Machine-learning estimates, not calculations

1. monoclinic HfO2, Na at an interstitial site and In on the Hf sublattice side by side: ML-HSE06 (remark: shallow levels aren't counted) thermodynamic charge transition level (+1/0) from the valence band 0.33 eV
2. c-Si, As_Si substitution next to magnesium replacing a silicon atom: surrogate HSE06 binding energy of the complex formed via As_Si(+1) + Mg_Si(-1) → As_Si–Mg_Si(0) 1.16 eV
3. monoclinic ZrO2 [P21/c], Be atom occupying a Zr site paired with O replacing a Zr atom: ML-estimated HSE06 binding energy associated with Be_Zr(-2) + O_Zr(-2) → Be_Zr–O_Zr(-4) 0.2 eV
4. 4H-SiC, Fe on Si moving with a neighbouring V_Si with charge +1: ML-predicted r2SCAN migration barrier 5.02 eV
5. β-Ga2O3, Be on the Ga sublattice next to the Sb_Ga substitutional defect: estimated HSE06 (remark: shallow levels aren't counted) thermodynamic +2/+1 level above the valence band 0.41 eV
6. wurtzite GaN [P63mc], substitutional Sn on the Ga site in the first coordination shell of the C interstitial: ML-HSE06 (remark: shallow levels aren't counted) +2/+1 level relative to the VBM 1.29 eV
7. Hf0.5Zr0.5O2 in hafnia's polar orthorhombic form, with Hf and Zr in alternate (001) planes, Ti on Hf's site next to interstitial Mn: estimated HSE06 (remark: shallow levels aren't counted) transition level above valence band (0/-1) 3.91 eV
8. sapphire (Al2O3), Si on Al's site next to interstitial Cr: estimated HSE06 (remark: shallow levels aren't counted) ε(-1/-2) referenced to the valence band edge 7.58 eV
9. cubic InP [F-43m], S_P-In_i pair: ML-predicted HSE06 (remark: shallow levels aren't counted) +1/0 thermodynamic level (from VBM) 1.26 eV
10. germanium, Si on Ge's site next to interstitial C: ML-HSE06 binding energy evaluated at mid-gap 0.52 eV